A fitted model's guesses for known or invented materials:

ML-r²SCAN+rVV10 run on monoclinic ordered Hg0.4Mg0.4Zn0.2Se [Cm] finished: shear modulus = 16.9 GPa
ML-r²SCAN+rVV10 run on orthorhombic AlZnOP [Pmn2_1] finished: shear modulus = 51 GPa
ML-DFT (r2SCAN) run on triclinic Ag2Mg9GeAs14S33 [P-1] finished: shear modulus = 17.4 GPa
ML-DFT (r2SCAN) run on monoclinic In2Ba3P4 [C2/c] finished: shear modulus = 23.1 GPa
ML-DFT (r2SCAN) run on orthorhombic Cu3PdBa4 [Pmm2] finished: shear modulus = 10.1 GPa
ML-DFT (r2SCAN) run on rhombohedral InZnPtBa [R3m] finished: shear modulus = 19.8 GPa
ML-DFT (r2SCAN) run on monoclinic Sr10Y2Cu13Si2Au6 [C2] finished: shear modulus = 21.7 GPa
ML-DFT (r2SCAN) run on Sm10Al4Ga6Se5 [C2] finished: shear modulus = 47.9 GPa